Estimated by a model fitted to DFT

1. 4H-SiC, one Te atom in place of a host Si atom with a single Ge atom replacing Si as its nearest neighbour: ML-estimated HSE06 binding energy (positive if they attract) (Fermi level at mid-gap) -0.06 eV
2. wurtzite GaN (P63mc), interstitial Fe next to interstitial vanadium (V, which isn't a vacancy): surrogate DFT-HSE06 binding energy (positive if they attract) (Fermi level at the valence band's top) -2.07 eV
3. polar orthorhombic HfO2, Fe on Hf's site next to La on Hf's site: ML-predicted HSE06 binding energy when E_F lies at the host's own trapped hole's level 0.26 eV
4. α-quartz SiO2, Be atom at an interstitial site next to a Fe interstitial: ML-predicted HSE06 stabilization energy of the pair in Be_i(+2) + Fe_i(0) → Be_i–Fe_i(+2) 0.39 eV